# Properties predicted by machine learning for known or invented materials (not simulated directly)

Mg$_2$Y contact to GaSb(001) by ML-r²SCAN => interface energy -0.9 J m-2
YGe contact to In$_2$AsP(001) by ML-r²SCAN => interface energy -0.5 J m-2
Rh on AlAs(110) by ML-r²SCAN => interface energy -0.2 J m-2
Pd contact to Si(001) by ML-r²SCAN => interface energy -4.0 J m-2